Formula	Symmetry	Case	Method	Result
Ag2CdGeS4	I-4	-	ML-r2SCAN	ion-clamped dielectric constant (r²SCAN) 6.47
Sr3TeO6	Pa-3	Sr migration by the interstitial mechanism, charge: 2, path: the easiest	ML-r2SCAN+rVV10 on a learned potential's paths	Em 0.58 eV